Machine-learning estimates, not calculations

Calculations on the TiB₂(101̄2)/Ag₂BaSnS₄(001) interface with ML-estimated r²SCAN+rVV10 (remark: this method failed a lab check: work of separation) yield a work of separation of 2.39 J/m².
With ML-estimated r²SCAN+rVV10, we obtain for the ErMg(110)/ZnTe(110) interface (remark: this method failed a lab check: work of separation) a work of separation of 1.63 J/m².
Calculations on the Ni(111)/HfSiO₄(101) interface with ML-estimated r²SCAN+rVV10 (remark: this method failed a lab check: work of separation) yield a work of separation of 1.35 J/m².
Calculations on the V₆Si₅(110)/Si₂N₂O(010) interface with ML-estimated r²SCAN+rVV10 (remark: this method failed a lab check: work of separation) yield a work of separation of 2.22 J/m².
With ML-estimated r²SCAN+rVV10, we obtain for Pm-3m HfIr3(100) on Pm-3m SrZrO3(100) (remark: this method failed a lab check: work of separation) a work of separation of 1.94 J/m².
With ML-estimated r²SCAN+rVV10, we obtain for the PbO(001)–Ce(111) interface (remark: this method failed a lab check: a work of adhesion's change between two substrates) a work of separation of 0.7 J/m².
With ML-estimated r²SCAN+rVV10, we obtain for the HfC(100)/AgGaTe₂(101) interface (remark: this method failed a lab check: work of separation) a work of separation of 0.78 J/m².
With ML-estimated r²SCAN+rVV10, we obtain for the YGe(010)/CdSnAs₂(110) interface (remark: this method failed a lab check: work of separation) a work of separation of 1.56 J/m².
With ML-estimated r²SCAN+rVV10, we obtain for Im-3m Mo(110) on Pnma MoGe2(100) a work of separation of 3.95 J/m².
With ML-estimated r²SCAN+rVV10, we obtain for the ZrW₂(100)/Cu₃TaS₄(100) interface (remark: this method failed a lab check: work of separation) a work of separation of 2.63 J/m².
Calculations on Fm-3m Li2Se(110) on Pnma LaScO3(001) with ML-estimated r²SCAN+rVV10 yield a work of separation of 1.32 J/m².
Calculations on Pnma IrGe(001) on Fm-3m ZrB12(100) with ML-estimated r²SCAN+rVV10 yield a work of separation of 3.09 J/m².
With ML-estimated r²SCAN+rVV10, we obtain for the Ru(0001)/MoP₂(111) interface a work of separation of 3.88 J/m².
Calculations on the β-Co(100)/Ta₃N₅(001) interface with ML-estimated r²SCAN+rVV10 (remark: this method failed a lab check: work of separation) yield a work of separation of 2.64 J/m².
With ML-estimated r²SCAN+rVV10, we obtain for the MgO(100)/CrN(100) interface a work of separation of 3.11 J/m².
With ML-estimated r²SCAN+rVV10, we obtain for the LiTa₃O₈(110)/Cu₂O(110) interface a work of separation of 0.8 J/m².
Calculations on Fd-3m NdPt2(100) on Fm-3m Pd(110) with ML-estimated r²SCAN+rVV10 yield a work of separation of 3.96 J/m².
Calculations on the PtTe(0001)/SrSb₂O₆(101̄1) interface with ML-estimated r²SCAN+rVV10 (remark: this method failed a lab check: work of separation) yield a work of separation of 0.39 J/m².
With ML-estimated r²SCAN+rVV10, we obtain for the PrPt₂(100)/CrB₄(101) interface a work of separation of 3.45 J/m².
With ML-estimated r²SCAN+rVV10, we obtain for P42/mnm IrO2(100) on I4/mmm In(001) a work of separation of 2.4 J/m².
Calculations on the Tc(0001)/Cu(110) interface with ML-estimated r²SCAN+rVV10 yield a work of separation of 3.65 J/m².
Calculations on the SrIn₂P₂(0001)/SrZn₂P₂(0001) interface with ML-estimated r²SCAN+rVV10 yield a work of separation of 1.27 J/m².
Calculations on the YCu₅(0001)/KNdTe₂(101̄1) interface with ML-estimated r²SCAN+rVV10 (remark: this method failed a lab check: work of separation) yield a work of separation of 0.92 J/m².
Calculations on the Ru(0001)/FeSe₂(010) interface with ML-estimated r²SCAN+rVV10 (remark: this method failed a lab check: work of separation) yield a work of separation of 2.49 J/m².